Crystal; Method; Remark; Schottky barrier Φn [eV]
Ir(100) [Fm-3m] on AgAlSe2(103) [I-42d]; ML-r2SCAN+rVV10 with HSE06 band edges; this method failed a lab check; 1.2
Pm-3m TiRe(100) on Pa-3 RuS2(100); ML-r2SCAN+rVV10 with HSE06 band edges; this method failed a lab check; 0.2
Pnma NiSi(111) on Fm-3m SrS(100); ML-r2SCAN+rVV10 with HSE06 band edges; this method failed a lab check; 1.1
Pm-3m YZn(100) on R-3m AgScO2(01-12); ML-r2SCAN+rVV10 with HSE06 band edges; this method failed a lab check; 0.8
NbP(001) [I4_1md] on Ba3P2O8(0001) [R-3m], coincidence cell 2; ML-r2SCAN+rVV10 with HSE06 band edges; this method failed a lab check; 1.9
VNi3(101) [I4/mmm] on RbSmO2(10-14) [R-3m]; ML-r2SCAN+rVV10 with HSE06 band edges; "this method failed a lab check; 4f levels left out"; 0.8
Cmmm Nb5B6(010) on Fd-3m Ge(100); ML-r2SCAN+rVV10 with HSE06 band edges; this method failed a lab check; 0.6
Pt(100) [Fm-3m] on BaWO4(001) [I4_1/a]; ML-r2SCAN+rVV10 with HSE06 band edges; this method failed a lab check; 2.5
FePt(001) [P4/mmm] on Lu2O3(100) [Ia-3]; ML-r2SCAN+rVV10 with HSE06 band edges; this method failed a lab check; 1.9
Fm-3m Ag(100) on Pmc21 InGaN2(010) [wurtzite (10-10)]; ML-r2SCAN+rVV10 with HSE06 band edges; this method failed a lab check; 0.4
TiB2(10-11) [P6/mmm] on MgTe(10-10) [P6_3mc]; ML-r2SCAN+rVV10 with HSE06 band edges; this method failed a lab check; 1.5
NbAs2(001) [C2/m] on Ca2Si(100) [Pnma]; ML-r2SCAN+rVV10 with HSE06 band edges; this method failed a lab check; 0.4